Crystal	Space group	Case	Theory	Ionization energy [eV]
Ba<sub>2</sub>CaSe<sub>3</sub> (01-13) surface	No. 164	from the bulk band edges	ML-HSE06	4.80
BeNiO<sub>2</sub> (11-2) surface	No. 12	from the bulk band edges	ML-r2SCAN+U	5.56
NbC2S8	P-4n2	(001) surface, from the bulk band edges	ML-r2SCAN	5.38
BaHf<sub>4</sub>O<sub>9</sub> (001) surface	No. 59	from the bulk band edges	ML-HSE06	7.79